These calculated values have been blurred a little, so none is exact

| Compound | Symmetry | Case | Method | Remark | Result |
|---|---|---|---|---|---|
| hexagonal La2O3 | P-3m1 | fluorine on the oxygen site paired with yttrium in place of one lanthanum atom | approximate HSE06 | - | (+1/-1) level measured from the valence band maximum 4.6 eV |
| In0.5Ga0.5As, with In and Ga in alternate (001) planes (the real alloy is mostly random) | - | Si on In's site next to a vacancy of In | approximate HSE06 | - | ε(0/-1) above the valence band maximum 0.65 eV |
| polar orthorhombic HfO2 | - | Si on the Hf sublattice immediately neighbouring Si at a site normally held by Hf | approximate HSE06 | the host may rearrange around Si_Hf–Si_Hf(+2) | transition level for +2/+1 relative to the VBM 0.53 eV |
| theta-Al2O3 | - | vacancy of Al next to interstitial H | approximate HSE06 | v_Al–H_i(-4) may not be converged | -2/-4 thermodynamic level (from VBM) 6.19 eV |
| cubic Y2O3 | Ia-3 | first-neighbour pair formed by the F-on-O substitution and an interstitial H atom | approximate HSE06 | - | 0/-1 charge-state transition energy above the VBM 5.25 eV |
| bixbyite Sc2O3 | - | O monovacancy directly beside Si occupying one Sc site | approximate HSE06 | - | (+3/+2) level measured from the valence band maximum 3.8 eV |
| zinc-blende ZnSe | F-43m | Cl on Se's site next to interstitial H | approximate HSE06 | Cl_Se–H_i(+2) is lower with its parts further apart | +2/0 thermodynamic level (from VBM) 0.84 eV |
| wurtzite AlN | - | substitutional Ca on the Al sublattice paired with Y at an Al site | approximate HSE06 | - | 0/-1 level relative to the VBM 0.74 eV |
| 2H-WSe2 | P63/mmc | nearest-neighbor pair of a V_W vacancy and a Nb atom occupying a W site | approximate HSE06 | - | location of ε(-2/-3) above the valence band edge 1.92 eV |
| beta-Ga2O3 | C2/m | C on the O sublattice immediately neighbouring Mg on the Ga sublattice | approximate HSE06 | the host may rearrange around C_O–Mg_Ga(+1) | +2/+1 thermodynamic level (from VBM) 2.43 eV |
| crystalline InGaZnO4, with Ga and Zn ordered in rows | - | W_In substitutional defect as a nearest neighbour of a single F atom replacing O | approximate HSE06 | - | +3/+2 level, VBM-referenced 2.61 eV |
| hafnon, HfSiO4 | - | nearest-neighbour configuration of a single F atom replacing O and a single Ti atom replacing Hf | approximate HSE06 | some electrons of F_O–Ti_Hf(-4) may be the host's own | ε(-3/-4) above the valence band maximum 7.06 eV |
| wurtzite GaN | P63mc | C on N's site next to Li on Ga's site | approximate HSE06 | C_N–Li_Ga(+5) can rearrange into a lower defect; C_N–Li_Ga(+5) may not be converged; C_N–Li_Ga(+3) can rearrange into a lower defect; C_N–Li_Ga can rearrange into a lower defect | location of ε(+5/+3) above the valence band edge 0 eV |
| SiGe, ordered as zinc blende (the real alloy is random) | - | Sn occupying one Ge site directly beside a vacancy left by a missing Si atom | approximate HSE06 | - | energy of the -1/-2 transition above the valence band top 0.57 eV |
| bixbyite In2O3 | - | complex of interstitial H and C substituting for O at nearest-neighbour separation | approximate HSE06 | the host may rearrange around C_O–H_i(+5); C_O–H_i(+5) may not be converged; the host may rearrange around C_O–H_i(+3) | (+5/+3) level measured from the valence band maximum 1.56 eV |
| fluorite CaF2 | - | O on F's site next to Y on Ca's site | approximate HSE06 | the host may rearrange around O_F–Y_Ca(-2) | transition level above valence band (0/-2) 9.66 eV |